Note: every value here is a machine-learned estimate of the named method's result; none was calculated or measured. Some random noise has been added.

In ML-HSE06, the pair binding energy (energy of the isolated neutral defects minus that of the neutral pair) associated with a pair of adjacent defects in α-Al2O3 comprising F substituting for O and Li on the Al sublattice is 6.87 eV.
In the ML-r2SCAN+rVV10 description of Cd(0001) deposited over 1.1e15 atoms/cm² of H on lithium niobate-type LiNbO3(11-20) (remark: this method failed a lab check: a work of adhesion's change between two substrates), the relaxed work of separation is about 0.49 J/m².
For reference, the ML-r2SCAN dopant segregation energy for an interface between CoSi and Si(111) containing the Nb_i defect (remark: an idealized interface) is -2.1 eV.
The value we adopt for the ML-HSE06 pairwise binding energy of the nearest-neighbour configuration of one C atom in place of a host O atom and an interstitial vanadium atom in rutile SnO2 (remark: all defects neutral) is 4.4 eV.
Here the segregation energy (dopant energy at the best interface site minus that inside the semiconductor) for Pt at an interstitial site in the interfacial region of W5Si3/Si(111) (remark: an idealized interface) is given by ML-r2SCAN as -2.40 eV.
Question: For the Ca(001)/B-ended aluminium diboride-type ZrB2(0001) interface after the addition of P at a coverage of 1.14 ML (remark: not checked against measurements), what is the separation energy per unit area (after relaxation, impurity kept on the side that minimizes the energy) in ML-r2SCAN? Answer: 0.6 J/m2.
We report the ML-r2SCAN film-substrate work of separation (including relaxation, with the impurity remaining on the surface where it is more stable) for In(101) deposited over 3.1 atoms/nm² of P on Al-ended 211 MAX-type V2AlC(0001) (remark: not checked against measurements) as 0.6 J/m².
For one W atom in an interstitial position adjacent to one Ga atom in place of a host Sc atom in bixbyite Sc2O3 (remark: all defects neutral), the pair binding energy expected from ML-HSE06 is 0.73 eV.
The ML-r2SCAN value of the interfacial dopant segregation energy for N on the Si sublattice at the boundary between Si(111) and a film of MoNi4 (remark: an idealized interface) is -2.30 eV.
The ML-r2SCAN+rVV10 number for the impurity-modified work of separation of a film of Ni(001) on baddeleyite-type HfO2(001) with 7.6 atoms of Zr per square nanometre at the interface (remark: this method failed a lab check: a work of adhesion's change between two substrates) is 3.10 J/m².
ML-r2SCAN segregation energy (dopant energy at the best interface site minus that inside the semiconductor) for one Al atom in place of a host Si atom where Ti (hcp) meets Si(001) (remark: an idealized interface): -1.01 eV.
With exchange and correlation described by ML-r2SCAN, the work of adhesion (energy per area to part the interface into relaxed surfaces, leaving the impurity where the energy is lower) for an interface holding N at a dose of 6.1e14 cm^-2 between Cd(0001) and Al2O3(100) (β-gallia structure) (remark: not checked against measurements) is about 0.14 J/m2.
Our ML-HSE06 estimate of the association energy (energy released on pairing, with all species neutral) for Mo on a host lattice site and one Sc atom in an interstitial position side by side in silicon is about 2.6 eV.
System: a dopant-vacancy complex of composition Se2V in silicon after capturing the Cu_i defect; functional: ML-HSE06; neutral-interstitial binding energy: about 2.86 eV.
The value we adopt for the ML-HSE06 pair binding energy (neutral charge states, negative if unbound) of the Cl-on-Si substitution with substitutional Sc as its nearest neighbour in Si (Fd-3m) is 3.47 eV.
